According to ML-r2SCAN+U and HSE06, CaFe$_2$Sb$_2$(AsO$_4$)$_6$ (R$\bar{3}$, #148) has a low-frequency dielectric constant of 9.2. According to ML-DFT (r2SCAN), Sr$_8$MgBeAu$_4$S$_8$O$_8$ (P1, #1) has an ε$_{inf}$ of 5.20. At the ML-HSE06 + SOC level, In0.125Al0.75Ga0.125N/Al0.0625Ga0.9375N on AlN(0001) (remark: this method failed a lab check) shows a valence-band offset (In$_{0.125}$Al$_{0.75}$Ga$_{0.125}$N minus Al$_{0.0625}$Ga$_{0.9375}$N) of -0.37 eV. According to an ML model of a dielectric-dependent hybrid + SOC, β-AlGaO$_3$/β-Al$_{0.5}$In$_{0.25}$Ga$_{1.25}$O$_3$ grown on β-Al$_{1.25}$Ga$_{0.75}$O$_3$(001) (remark: this method failed a lab check) has a conduction-band offset (β-Al$_{0.5}$In$_{0.25}$Ga$_{1.25}$O$_3$ minus β-AlGaO$_3$) of -0.86 eV. At the ML-DFT (r2SCAN) level, Al$_{76}$Ge$_7$B$_{17}$ amorphous alloy (at.%) (remark: a learned potential made the glass) shows a formation energy E$_f$ of 0.10 eV/atom. At the ML-DD-RSH-CAM level, H vacancy in RbGaH4 (Pnma) (remark: further charges may be stable) shows an acceptor ionization energy (0/−1) of 5.86 eV. According to ML-r2SCAN+rVV10, the neutral barium vacancy in Ba$_2$Ag$_4$Te$_3$Se (Pnma, #62) (Ba-rich) has a formation energy E$_f$ of 5.39 eV. At the ML model of a learned potential level, amorphous Ge34Ga54Te12 shows a mass density (ρ) of 4.93 g/cc. According to ML-r2SCAN+rVV10 with HSE06 band edges, a TaN(10$\bar{1}$0) [P$\bar{6}$2m]/tetragonal BaSrTi$_2$O$_6$(110) [perovskite (100)] stack (remark: this method failed a lab check) has a Schottky barrier to the conduction band of 0.20 eV. At the ML-DFT (r2SCAN) level, Mg$_4$HgGeSe$_9$ (Cc, #9) shows a low-frequency dielectric constant of 11.0. At the ML-DFT (r2SCAN) level, KBS2 (R-3c) (remark: without LO-TO splitting) shows a highest phonon wavenumber at q = 0 (without LO–TO splitting) of 966 cm-1. According to ML-hybrid DFT (HSE06), a (001)-oriented surface of CuTi$_2$(PO$_4$)$_2$ (P$\bar{1}$, #2) (from the bulk band edges) has an IP of 6.22 eV. At the ML model of a dielectric-dependent hybrid + SOC level, NaTa$_{0.5}$Sb$_{0.5}$O$_3$/PbZr$_{0.25}$Ge$_{0.75}$O$_3$ grown on BaHf$_{0.25}$Ti$_{0.75}$O$_3$(001) (remark: this method failed a lab check) shows a valence-band offset (NaTa$_{0.5}$Sb$_{0.5}$O$_3$ minus PbZr$_{0.25}$Ge$_{0.75}$O$_3$) of -1.19 eV. According to ML-DFT (r2SCAN), Zr$_5$Ag$_5$Sn$_3$Se$_4$ (I4/m, #87) has a plasma energy of 2.71 eV. At the ML-r2SCAN with HSE06 band edges level, a substitutional aluminum impurity at the silicon site in wadeite (K$_2$ZrSi$_3$O$_9$) (remark: further charges may be stable) shows an acceptor ionization energy (0/−1) of 1.80 eV. According to ML-hybrid DFT (HSE06), YEuRhIrO$_6$ (Cm, #8) has an estimated band gap of 0.23 eV. At the ML-r2SCAN with HSE06 band edges level, a substitutional cadmium impurity at the lanthanum site in LaCuOS (P4/nmm, #129) (remark: further charges may be stable) shows an acceptor ionization energy (0/−1) of 0.02 eV. According to ML-r2SCAN, quasi-harmonic to first order, LiTh4N5 (I4/m) has an average linear CTE at 300 K (r2SCAN) of 8.7 ppm/K. At the ML-r2SCAN with HSE06 band edges level, Pd3Sn on InGaP2(001) (remark: this method failed a lab check) shows a Schottky barrier to the conduction band of 0.91 eV. At the ML-DFT (r2SCAN) level, W2SiO6 (P-3m1) shows a low-frequency dielectric constant of 13.8. At the ML-DFT (r2SCAN) level, Nb$_{10}$Cd$_2$C$_7$ (Pm, #6) shows a modulus of rigidity of 112 GPa. At the ML-r2SCAN+rVV10 level, La$_2$Ni$_4$InP$_3$ (P$\bar{4}$m2, #115) shows a compression modulus of 132 GPa. At the ML-r2SCAN+U level, TiGe$_2$O$_6$ (P4$_2$/mnm, #136) shows a compression modulus of 250 GPa. At the ML-hybrid DFT (HSE06) level, CsKBe3CdSe7 (P21) shows an estimated band gap of 2.53 eV.